Properties predicted by machine learning (not simulated directly):

chalcopyrite MgGeSb2, cobalt substituting for germanium (CoGe) by ML-r2SCAN+rVV10 with HSE06 band edges (remark: further charges may be stable) → (+/0) thermodynamic transition level above the valence band edge 0.03 eV
Y2TiO5 [Pnma], cobalt substituting for titanium (CoTi) by ML-HSE06 hybrid DFT (remark: further charges may be stable) → (+/0) thermodynamic transition level above the valence band edge 0.65 eV
Cs2KInSb2 [Ibam], Sb on K's site by ML-r2SCAN+rVV10 with HSE06 band edges (remark: further charges may be stable) → (+/0) thermodynamic transition level above the valence band edge 0.56 eV
CaZn2Sb2 [P-3m1], aluminum substituting for zinc (AlZn) by ML-DD-RSH-CAM (remark: further charges may be stable) → (+/0) thermodynamic transition level above the valence band edge 0.49 eV
GeAs4Se8 [F-43m], Ge on As's site by ML-HSE06 hybrid DFT (remark: further charges may be stable) → (+/0) thermodynamic transition level above the valence band edge 0.53 eV
ZnBe3Te4 [P-43m], Zn on Te's site by ML-DD-RSH-CAM (remark: further charges may be stable) → (+/0) thermodynamic transition level above the valence band edge 1.38 eV
Ga3SbAs2 [Imm2], As vacancy by ML-DD-RSH-CAM (remark: further charges may be stable) → (+/0) thermodynamic transition level above the valence band edge 0.52 eV
InAl2Sb3 [Cc], antimony-on-indium antisite defect (SbIn) by ML-r2SCAN+rVV10 with HSE06 band edges (remark: further charges may be stable) → (+/0) thermodynamic transition level above the valence band edge 0.76 eV
CuAlSe2 [I-42d], aluminum-on-selenium antisite defect (AlSe) by ML-HSE06 hybrid DFT (remark: further charges may be stable) → (+/0) thermodynamic transition level above the valence band edge 1.04 eV
Ti2Pt2GaBi [I-42d], lead substituting for bismuth (PbBi) by ML-HSE06 hybrid DFT (remark: further charges may be stable) → (+/0) thermodynamic transition level above the valence band edge 0.08 eV
MgSiN2 [Pna2_1], nitrogen self-interstitial (N_i) by ML-r2SCAN with HSE06 band edges (remark: further charges may be stable) → (+/0) thermodynamic transition level above the valence band edge 1.57 eV
Mg2TeSe [Cm], I on Se's site by ML-r2SCAN+rVV10 with HSE06 band edges (remark: further charges may be stable) → (+/0) thermodynamic transition level above the valence band edge 2.97 eV